CFeTh [P42/mmc, no. 131], Th_C + C_Th antisite pair, charge: 0
functional: ML-r2SCAN meta-GGA
energy to exchange two nearby atoms: 7.2 eV

I4/mmm WSi2(101) on Pnma SrCO3(101)
functional: ML-r2SCAN+rVV10
remark: this method failed a lab check
work of separation: 0.6 J/m²